Approximate values from a learned model for known or invented materials

Task: estimate the ML-r2SCAN and HSE06 result for FeGa2S4 (space group I-42m).
Answer: electronic dielectric constant 5.4

Task: estimate the ML-DFT-r2SCAN result for SiGe(110) covered by Y2C.
Answer: specific interfacial energy -0.7 J m⁻²

Q: What does ML-r2SCAN+rVV10 give for amorphous Se-As (40 at.% As, balance Se) (remark: a learned potential made the glass)?
A: The material density is 4.4 g/cm3.

Q: What does ML-r2SCAN+rVV10 give for Ge(SO4)2 (space group C2/m, No. 12)?
A: The effective mass of holes is 7 m_e.

Q: What does ML-r2SCAN with HSE06's shift give for amorphous Zr54Co23W23 oxide (remark: a learned potential made the glass; this method failed a lab check)?
A: The predicted Tauc gap is 4.2 eV.

Q: What does ML-r2SCAN+U+rVV10 give for barium plutonium fluoride (BaPu2F8) (space group P-1, No. 2)?
A: The electron band mass is 38 m_e.

Task: estimate the ML-DFT-r2SCAN result for La3Au2In (space group P4/mmm).
Answer: unscreened plasma frequency 4.0 eV

Task: estimate the ML-r2SCAN+U and HSE06 result for Si3Ge2Ru10O30 (space group P-4m2).
Answer: static dielectric constant 14

Task: estimate the ML-r2SCAN+rVV10 with HSE06 band edges result for Fm-3m NaCl(110) on Pn-3m Cu2O(111).
Answer: valence-band edge of the film above that of the substrate -3.4 eV

Task: estimate the ML-DFT-r2SCAN result for Zr6MnAu (space group I4/mmm).
Answer: bulk modulus B_0 101 GPa

Task: estimate the ML-DFT-r2SCAN result for the (102) surface of molybdenum manganese oxide (Mo3MnO) (space group Pmmn, No. 59).
Answer: work function φ 4.1 eV

Q: What does ML-DFT-HSE06 give for Fe(Sb) in CdGa4Sb4Se (space group R3m, No. 160) (remark: further charges may be stable)?
A: The trap level E_t − E_v (0/1−) is 0.1 eV.

Task: estimate the ML-DFT-r2SCAN result for Tl in the Pt matrix (T = 700 K).
Answer: GB segregation free energy -0.4 eV

Task: estimate the ML-r2SCAN+rVV10 with HSE06 band edges result for the Fm-3m RbH(100)/F-43m GaAs(100) heterointerface, coincidence cell 2.
Answer: valence-band edge of the film above that of the substrate -1.9 eV

Task: estimate the ML-DFT-r2SCAN result for an amorphous SiO2/HfO2 gate stack with 50% Mg–50% Nd oxide dipole layer (remark: a learned potential made the glass; this method failed a lab check; the HfO2 is largely crystalline).
Answer: gate threshold voltage shift -0.48 V

Q: What does an ML model of a dielectric-dependent hybrid + SOC give for a BaTiO3/PbTiO3 heterostructure, (001) orientation, at the in-plane lattice constant of CaSnO3 (remark: this method failed a lab check)?
A: The conduction-band edge of the second layer above that of the first layer is 0.1 eV.

Task: estimate the ML-r2SCAN+rVV10 result for the (010) surface of Sr6CoGe3Te7S6 (space group Pc).
Answer: γ_surf 0.5 J m⁻²

Task: estimate the ML model of a learned potential result for amorphous Ta44Si35Y21 oxynitride with 29% N.
Answer: mass density ρ_m 5.8 g/cm3

Task: estimate the ML-HSE06 + SOC result for Si0.21875Ge0.78125/GaAs0.625P0.375 on GaAs(001) (remark: this method failed a lab check).
Answer: conduction-band edge of the second layer above that of the first layer 0.2 eV

Q: What does ML-DFT-r2SCAN give for Ra2LaNbO6 (space group C2/m)?
A: The effective mass of holes is 2.8 m_e.

Q: What does ML-DFT-HSE06 give for As(Ga) in ordered GaSb0.25As0.75 (space group P-43m, No. 215) (remark: further charges may be stable)?
A: The trap level E_t − E_v (1+/0) is 0.6 eV.

Q: What does ML-DFT-r2SCAN give for the Ca-Sc-Al compound CaScAl4 (space group F-43m, No. 216)?
A: The modulus of elasticity in shear is 58 GPa.

Task: estimate the ML-DFT-HSE06 result for the (010) surface of Au2FeSiS4 (space group Pmn21, No. 31) (from the bulk band edges).
Answer: IP 6.0 eV

Task: estimate the ML-r2SCAN with HSE06 band edges result for Sb on Sn's site in RaSnO3 (space group I4/mcm) (remark: further charges may be stable).
Answer: trap level E_t − E_v (0/1−) 3.0 eV

Task: estimate the ML-DFT-r2SCAN result for Sc2RhPt (space group P4/mmm).
Answer: enthalpy of formation -1.2 eV atom⁻¹

Task: estimate the ML-DFT-r2SCAN result for strontium gold scandium selenide (SrAuScSe3) (space group P21/m, No. 11).
Answer: enthalpy of formation -1.6 eV atom⁻¹

Task: estimate the ML-DFT-r2SCAN result for sodium rhodium oxide (NaRh3O4) (space group Pm-3n, No. 223).
Answer: predicted E_g 0.0 eV

Task: estimate the ML-DFT-r2SCAN result for the Sr-Y-Al compound SrY4Al5 (space group P4/mmm, No. 123).
Answer: average linear thermal expansion coefficient at 300 K 13 ppm/K

Task: estimate the ML-DFT-r2SCAN result for Sb in the Ru matrix (T = 450 K).
Answer: GB segregation free energy -0.8 eV

Q: What does an ML model of the study of a defect (r2SCAN, against HSE06's band edges) give for H(i) in B2AsN (space group Pna21, No. 33) (remark: further charges may be stable)?
A: The defect formation energy (DFE) with E_F at the center of the band gap, under defect-favoring growth conditions is 3.1 eV.

Q: What does ML-DFT-r2SCAN give for the (001) surface of Pr-Ti-In compound PrTiIn2 (space group Pmmn, No. 59)?
A: The OH adsorption energy using the regularized-restored SCAN (r²SCAN) functional is -1.7 eV.

Task: estimate the ML-r2SCAN with HSE06 band edges result for V(P) in cadmium tin phosphide (CdSnP2) (space group I-42d, No. 122) (in the growth that favours it most) (remark: further charges may be stable).
Answer: formation energy (E_F = E_g/2) 1.4 eV